Output of a DFT surrogate (not first-principles results):

a CuAu(101) coating on WSi2(001) (molybdenum disilicide type) was studied in ML-r2SCAN+rVV10 (remark: this method failed a lab check), where its reversible work per unit area to separate the interface into two free surfaces equals 2.83 J/m2.